Predictions of a model fitted to DFT for real and hypothetical materials

Task: estimate the ML-HSE06 result for CeHfO4 in P41.
Answer: estimated band gap 3.6 eV